{"compound": "Ba1 Sn2 Y2", "space_group": "No. 127", "method": "ML-r2SCAN", "remark": "probably metallic, and in good metals electrons carry most of the heat", "minimum lattice thermal conductivity [W m-1 K-1]": 0.457}
{"compound": "Al2 Cd6 In6 V1 Y3", "space_group": "No. 47", "method": "ML-r2SCAN", "remark": "probably metallic, and in good metals electrons carry most of the heat", "minimum lattice thermal conductivity [W m-1 K-1]": 0.601}
{"compound": "Ga1 Ge2 Y1 Zn1", "space_group": "No. 119", "method": "ML-r2SCAN", "remark": "probably metallic, and in good metals electrons carry most of the heat", "minimum lattice thermal conductivity [W m-1 K-1]": 0.587}
{"compound": "Pt2 Sc4 Zn1", "space_group": "No. 166", "method": "ML-r2SCAN", "remark": "probably metallic, and in good metals electrons carry most of the heat", "minimum lattice thermal conductivity [W m-1 K-1]": 0.669}
{"compound": "La2 Ni1 O6 Zr1", "space_group": "No. 14", "method": "ML-r²SCAN+U", "minimum lattice thermal conductivity [W m-1 K-1]": 1.27}
{"compound": "Br1 Hf1 Ti1", "space_group": "No. 31", "method": "ML-r2SCAN", "remark": "probably metallic, and in good metals electrons carry most of the heat", "minimum lattice thermal conductivity [W m-1 K-1]": 0.532}
{"compound": "WNbY2Ge2", "space_group": "P1", "method": "ML-r2SCAN", "remark": "probably metallic, and in good metals electrons carry most of the heat", "minimum lattice thermal conductivity [W m-1 K-1]": 0.782}
{"compound": "Ti2In2Ir2PdPt", "space_group": "P-42m", "method": "ML-r2SCAN", "remark": "probably metallic, and in good metals electrons carry most of the heat", "minimum lattice thermal conductivity [W m-1 K-1]": 0.691}